Estimated by a model fitted to DFT

crystal & space group & case & theory & remark & result \\
\hline
corundum (Al2O3) & - & Lu on Al's site next to Zr on Al's site & ML-HSE06 & shallow levels aren't counted & transition level above valence band (0/-1) 6.93 eV \\
wurtzite AlN & P63mc & boron at an aluminum site next to niobium substituting for aluminum & surrogate HSE06 & shallow levels aren't counted & 0/-1 ionization level above the VBM 5.16 eV \\
β-Ga2O3 & - & C on Ga's site next to interstitial O & estimated HSE06 & shallow levels aren't counted & +1/-1 level, VBM-referenced 2.67 eV \\
crystalline InGaZnO4, with Ga and Zn ordered in rows & - & complex of an Ag_Ga substitution and Na replacing a Zn atom & surrogate HSE06 & shallow levels aren't counted & energy of the +1/0 transition above the valence band top 0.16 eV \\